Machine-learning estimates, not calculations

{"formula": "CuAl(11-2)/NbAs(001) interface", "xc": "ML-estimated r2SCAN+rVV10", "ideal work of separation [J/m²]": 3.6}
{"formula": "Cu2GeTe3(010)/ThGe(100) interface", "xc": "ML-estimated r2SCAN+rVV10", "ideal work of separation [J/m²]": 1.1}
{"formula": "Sn(110)/LuRh2(110) interface", "xc": "ML-estimated r2SCAN+rVV10", "ideal work of separation [J/m²]": 3}
{"formula": "FeAl3Si2(001)/ZnIn2Te4(100) interface", "xc": "ML-estimated r2SCAN+rVV10", "remark": "this method failed a lab check: work of separation", "ideal work of separation [J/m²]": 1.2}
{"formula": "Ca3GeO(121)/SrCN2(01-12) interface", "xc": "ML-estimated r2SCAN+rVV10", "ideal work of separation [J/m²]": 0.9}
{"formula": "Y3Ge5(001)/Ti3SiC2(0001) interface", "xc": "ML-estimated r2SCAN+rVV10", "ideal work of separation [J/m²]": 3.4}
{"formula": "Im-3m Nb(110) on I4/mmm NbPd3(112)", "xc": "ML-estimated r2SCAN+rVV10", "ideal work of separation [J/m²]": 4.2}
{"formula": "Fe3Al2Si4(010)/NiGe(001) interface", "xc": "ML-estimated r2SCAN+rVV10", "ideal work of separation [J/m²]": 3}
{"formula": "F-43m GaN(110) on P212121 As2O5(110)", "xc": "ML-estimated r2SCAN+rVV10", "ideal work of separation [J/m²]": 1.2}
{"formula": "Ti(0001)/FeAl6(111) interface", "xc": "ML-estimated r2SCAN+rVV10", "ideal work of separation [J/m²]": 3.8}
{"formula": "Sc2C(01-11)/ZrSiSe(001) interface", "xc": "ML-estimated r2SCAN+rVV10", "ideal work of separation [J/m²]": 1.2}
{"formula": "Ba3As2O8(01-12)/SnO2(100) interface", "xc": "ML-estimated r2SCAN+rVV10", "ideal work of separation [J/m²]": 1.2}
{"formula": "Mn2Au(001)/WC(10-11) interface", "xc": "ML-estimated r2SCAN+rVV10", "ideal work of separation [J/m²]": 4}
{"formula": "TaO2(100)/TaRu(110) interface", "xc": "ML-estimated r2SCAN+rVV10", "ideal work of separation [J/m²]": 2.3}
{"formula": "TaIr3(111)/ZnF2(101) interface", "xc": "ML-estimated r2SCAN+rVV10", "remark": "this method failed a lab check: work of separation", "ideal work of separation [J/m²]": 1.5}
{"formula": "Mo3B2(201)/LiTl(110) interface", "xc": "ML-estimated r2SCAN+rVV10", "ideal work of separation [J/m²]": 2.3}